Properties predicted by machine learning (not calculations):

| Crystal | Symmetry | Case | Functional | Remark | Result |
|---|---|---|---|---|---|
| Sc2 Te3 | Immm, #71 | - | ML-r²SCAN | - | modulus of rigidity (G) 27.1 GPa |
| amorphous C52F31N17 at 2.170 g/cm³ | - | - | ML-r2SCAN+rVV10 | a learned potential made the glass | E 120 GPa |
| Cu6 Se10 Si1 Sr4 Ta1 V1 | P-42m, #111 | - | ML-r²SCAN | - | effective mass of electrons 1.43 m0 |
| a-SiO2/a-HfO2 interface with V–Cs oxide interlayer (cation ratio 75:25) | - | - | ML-r²SCAN | a learned potential made the glass; this method failed a lab check; the HfO2 is largely crystalline | Vth change -0.878 V |
| Ga15 N16 P1 | Im-3m, #229 | (110) surface | ML-r²SCAN | - | r²SCAN adsorption energy of Cl -1.16 eV |
| Cs3 K2 Np1 O6 | C2/m, #12 | (11-1) surface, from the bulk band edges | ML-HSE06 | - | ionisation energy 3.88 eV |
| Nb (100) contact to ML BiOCl | - | - | ML-r2SCAN+rVV10 with HSE06 band edges | this method failed a lab check | Schottky barrier height for electrons -0.59 eV |
| NiGe contact to AlAs (001) | - | - | ML-r²SCAN | - | interface energy 1.23 J/m^2 |
| BL CrI3 | - | - | ML-r2SCAN+rVV10 | this method failed a lab check | interfacial work of separation 0.212 J/m^2 |
| Ce5 Mg41 | I4/m, #87 | (110) surface | ML-RPBE | - | E_ad of H using RPBE -0.42 eV |
| α-FeSi2 contact to 4H-SiC (0001) | - | - | ML-r²SCAN | - | interface energy 1.50 J/m^2 |
| BiAlO3/LaGaO3 heterostructure, pseudomorphic on PbGeO3(001) | - | - | an ML model of a dielectric-dependent hybrid+SOC | this method failed a lab check | valence band offset (BiAlO3 relative to LaGaO3) 0.88 eV |
| As9 Hf2 Mn1 N2 Ti10 | P-1, #2 | (110) surface | ML-RPBE | - | E_ad of O using RPBE -1.56 eV |
| RbCl (110)/AlN (11-20) junction | - | - | ML-r2SCAN+rVV10 | this method failed a lab check | separation work 0.48 J/m^2 |
| V (110) deposited on MgTiO3 (0001) | - | - | ML-r2SCAN+rVV10 with HSE06 band edges | - | Schottky barrier height for electrons 0.44 eV |
| Ag7 In8 Na1 O16 | P1, #1 | - | ML-r2SCANh | - | estimated energy gap 1.25 eV |
| amorphous As30Mg22Se48 | - | - | ML-r2SCAN+rVV10 | a learned potential made the glass | E 28.3 GPa |
| Cs2 Mn1 Sn1 Te4 | Fddd, #70 | (011) surface, from the bulk band edges | ML-HSE06 | - | ionisation energy 4.47 eV |
| P | R-3m, #166 | isolated Si solute atom | ML-r2SCAN+rVV10 | - | ΔH_sol (elemental solute reference) 0.51 eV |
| As1 Au1 Ca2 | Fm-3m, #225 | - | ML-r²SCAN | - | ε_s 50.5 |
| largely disordered BePt on amorphous ZrO2 with 4.5 O/nm² between them | - | - | ML-r²SCAN | a learned potential made the glass; this method failed a lab check | gate electrode EWF 4.41 eV |
| Nd1 O2 Rb1 | P6_3/mmc, #194 | - | ML-r²SCAN | without LO-TO splitting | maximum zone-center phonon frequency (no LO-TO splitting) 468 cm⁻¹ |
| As3 C2 F25 Pb5 | Pbcm, #57 | - | ML-r2SCAN+rVV10 | - | effective mass of electrons 1.94 m0 |
| Ba8 Pt5 | R-3m, #166 | (01-18) surface | ML-r²SCAN | - | work function 2.31 eV |